# Neural-network predictions (not first-principles results)

At the ML-HSE06 + spin-orbit coupling level, In0.5Ga0.5As/AlAs on MgSe0.1875Te0.8125(110) (remark: this method failed a lab check) shows a conduction band discontinuity ΔE_c (positive if higher in the second layer) of 0.9 eV. At the ML-r2SCAN+rVV10 level, a film of cubic CaO (100) on t-ZrO₂ (101) (remark: this method failed a lab check) shows a work of separation W_sep of 1.0 J m⁻². According to ML-r2SCAN with HSE06 band edges, the RuGa–AlN (0001) interface (remark: this method failed a lab check) has a barrier height Φ_Bn of 2.4 eV. According to ML-r2SCAN, Ga₈SnZn₆ (R-3) has a K_0 of 64 GPa. At the ML-r2SCAN+rVV10 level, the point defect Vac(Te)× in Ag₂S₃SnTeZn (Cm) (tellurium-rich environment) shows a formation energy E_f of 1.3 eV. At the ML-r2SCAN+U level, Cl₁₅Ga₅K₃ (Pbam) shows a formation energy per atom of -1.6 eV atom⁻¹. At the ML-r2SCAN+rVV10 level, the (001) AgAs₅In₆ surface (C2/m) shows a surface energy of 0.6 J m⁻². At the ML-HSE06 level, Hf₃O₈Pb (P-42m) shows a predicted E_g of 3.5 eV. According to ML-r2SCAN+U+rVV10, Br₃CrTl (C2/c) has a hole eff. mass of 6 m₀. At the ML-r2SCAN+rVV10 level, the (10-1) surface of HfZrCo2Sb2 (Pm) shows an ionisation energy of 4.0 eV. According to ML-r2SCAN, Ir₄MgTiY₂Zr (R3m) has a shear elastic modulus of 61 GPa. At the ML-r2SCAN level, Ag₆F₁₂Rh (R-3) shows an intraband plasma frequency of 0.6 eV. According to ML-r2SCAN+rVV10, Ba₂S₁₆Ta₂Ti₃ (R3) (for T = 300 K) has an isotope-pure lattice thermal conductivity (LTC) of 1.2 W/mK. At the ML-r2SCAN+U level, Fe₂MnO₁₂V₃Y (P-1) (remark: without LO-TO splitting) shows a maximum zone-center phonon frequency (no LO-TO splitting) of 859 1/cm. According to ML-r2SCAN, amorphous Sb37Se41Te22 (remark: a learned potential made the glass) has a zero-frequency dielectric constant of 36. At the ML-r2SCAN level, neodymium ferroborate (Pccn) shows an α_V/3 at room temperature of 6 ppm/K. At the ML-r2SCAN level, the (10-11) lead hexaselenohypodiphosphate surface (R-3) shows a surface energy of 0.1 J m⁻². At the ML-r2SCAN level, the TiN–AlSb (001) interface shows a γ_int of 1.5 J m⁻². At the ML-HSE06 level, O vacancy in Mg2ZrO4 (Fd-3m) (remark: further charges may be stable) shows a (+1/0) CTL above the VBM of 4.0 eV. According to ML-r2SCAN, amorphous Ge62Zr20Bi10Ti8 oxide (remark: a learned potential made the glass) has a zero-frequency dielectric constant of 11. At the ML-r2SCAN+rVV10 level, a-Ge₁₁P₂₀Se₆₉ (remark: a learned potential made the glass) shows an E-modulus of 14 GPa. According to ML-r2SCAN+rVV10 with HSE06 band edges, R-3m Bi2Se3(0001) on P-3m1 BaMg2Bi2(0001) has a valence band discontinuity ΔE_v (positive if higher in the film) of -1.5 eV. According to ML-r2SCAN, the crystalline PdRu–a-HfO₂ interface (remark: a learned potential made the glass) has an unrelaxed work of separation of 1.4 J m⁻². According to ML-r2SCAN, a-C₄₉La₂₉P₂₂ (remark: a learned potential made the glass) has an energy of formation from the elements of -0.7 eV atom⁻¹.